- Dy$_2$H$_4$Te [R$\bar{3}$m]: ML-r²SCAN + SOC spin splitting of the valence band 0.00 meV
- clinopyroxene SrMnGe$_2$O$_6$, for T = 300 K: ML-r²SCAN+U heat-capacity-weighted anharmonic linewidth-to-frequency ratio in percent 2.05